Machine-learning estimates, not calculations

SnO2 (P42/mnm), As migration by the interstitial mechanism, rutile, charge +1 by ML-predicted r2SCAN → energy barrier for diffusion (excluding formation) 0.73 eV
YOF, Bi_i [+5], rhombohedral by ML-r2SCAN → migration barrier 2.75 eV
rhombohedral LiTaO3, interstitial Ga with charge +1 by estimated HSE06 → diffusion barrier 1.07 eV
Si2N2O (Cmc21), I migration by the vacancy mechanism, orthorhombic, on N's site, paired with a vacancy of N, charge +3 by surrogate r2SCAN → hopping barrier for long-range diffusion 4.25 eV